junction between Si0.375Ge0.625 and In0.5625Al0.4375As0.875Sb0.125 grown on Cd0.3125Mg0.6875S(110) / ML-HSE06 with spin–orbit coupling (remark: this method failed a lab check) / conduction band step from Si0.375Ge0.625 to In0.5625Al0.4375As0.875Sb0.125 0.12 eV
Al0.1875Ga0.8125Sb/InAs0.75Sb0.25 on InAs(001) / ML-HSE06 with spin–orbit coupling (remark: this method failed a lab check) / conduction band step from Al0.1875Ga0.8125Sb to InAs0.75Sb0.25 -1.00 eV
junction between MgS0.6875Se0.1875Te0.125 and InAs0.375P0.625 grown on InP(001) / ML-HSE06 with spin–orbit coupling (remark: this method failed a lab check) / conduction band step from MgS0.6875Se0.1875Te0.125 to InAs0.375P0.625 -1.03 eV
junction between GaSb and In0.1875Al0.8125As0.875P0.125 grown on GaAs(001) / ML-HSE06 with spin–orbit coupling (remark: this method failed a lab check) / conduction band step from GaSb to In0.1875Al0.8125As0.875P0.125 -0.04 eV
junction between In0.5Ga0.5Sb and In0.875Al0.125As0.625P0.375 grown on AlP0.0625Sb0.9375(001) / ML-HSE06 with spin–orbit coupling (remark: this method failed a lab check) / conduction band step from In0.5Ga0.5Sb to In0.875Al0.125As0.625P0.375 -0.47 eV
junction between GaP and Al0.375Ga0.625As grown on GaAs0.0625P0.9375(001) / ML-HSE06 with spin–orbit coupling (remark: this method failed a lab check) / conduction band step from GaP to Al0.375Ga0.625As -0.10 eV
MgS0.75Te0.25/In0.6875Ga0.3125As0.5P0.5 on GaSb(110) / ML-HSE06 with spin–orbit coupling (remark: this method failed a lab check) / conduction band step from MgS0.75Te0.25 to In0.6875Ga0.3125As0.5P0.5 -1.15 eV
junction between Hg0.5Zn0.5Se and In0.6875Al0.3125P grown on In0.375Ga0.625As(001) / ML-HSE06 with spin–orbit coupling (remark: this method failed a lab check) / conduction band step from Hg0.5Zn0.5Se to In0.6875Al0.3125P 1.09 eV